Output of a DFT surrogate (not first-principles results):

formula  functional  remark  Young's modulus [GPa]
SiWOxNy glass (Si:W = 67:33, O:N = 61:39)  ML-r²SCAN+rVV10  a learned potential made the glass  112
Al0.23Ga0.09Ge0.39Te0.29 glass  ML-r²SCAN+rVV10  a learned potential made the glass  58
Al0.48Ta0.35Hf0.17O1.935 glass  ML-r²SCAN+rVV10  a learned potential made the glass  127
amorphous Al45P40Si15 oxide  ML-r²SCAN+rVV10  a learned potential made the glass  72
Si0.51Al0.17Y0.17B0.15O1.755 glass  ML-r²SCAN+rVV10  a learned potential made the glass  74
HfLuOxNy glass (Hf:Lu = 89:11, O:N = 72:28)  ML-r²SCAN+rVV10  a learned potential made the glass  157
Fe0.58Si0.21B0.21 glass  ML-r²SCAN  a learned potential made the glass; the modulus is about 15% above a fully relaxed glass's  189
In0.32Sb0.17Te0.51 glass  ML-r²SCAN+rVV10  a learned potential made the glass  27.0
La0.78Ta0.22O1.72 glass  ML-r²SCAN+rVV10  a learned potential made the glass  83
W0.19Si0.81 glass  ML-r²SCAN  a learned potential made the glass; the modulus is about 15% above a fully relaxed glass's  126
B0.78Si0.22O1.61 glass  ML-r²SCAN+rVV10  a learned potential made the glass  31.5
Sn0.43Ge0.3In0.27O1.865 glass  ML-r²SCAN+rVV10  a learned potential made the glass  105
non-crystalline Ti0.53Co0.1B0.37  ML-r²SCAN  a learned potential made the glass; the modulus is about 15% above a fully relaxed glass's  189
Ge0.4Sb0.31Te0.29 glass  ML-r²SCAN+rVV10  a learned potential made the glass  35.4
amorphous Si40H28N32 at 1.903 g/cm³  ML-r²SCAN+rVV10  a learned potential made the glass  71
In0.15Nb0.11Te0.74 glass  ML-r²SCAN+rVV10  a learned potential made the glass  23.5
amorphous Co51B17Fe14Sc18  ML-r²SCAN  a learned potential made the glass; the modulus is about 15% above a fully relaxed glass's  135
In0.64B0.29Ti0.07O1.535 glass  ML-r²SCAN+rVV10  a learned potential made the glass  97
W0.6Zr0.37Al0.03O2.585 glass  ML-r²SCAN+rVV10  a learned potential made the glass  53
SiNbOxNy glass (Si:Nb = 95:5, O:N = 72:28)  ML-r²SCAN+rVV10  a learned potential made the glass  111
Si-H-N glass (36 at.% H and 20 at.% N, balance Si, mass density 2.464 g cm⁻³)  ML-r²SCAN+rVV10  a learned potential made the glass  127
Al0.47Si0.22Ge0.17B0.14O1.695 glass  ML-r²SCAN+rVV10  a learned potential made the glass  85
amorphous S60Ga19Sn18Zr3 oxide  ML-r²SCAN+rVV10  a learned potential made the glass  54
HfSiScAlOxNy glass (Hf:Si:Sc:Al = 50:22:20:8, O:N = 50:50)  ML-r²SCAN+rVV10  a learned potential made the glass  156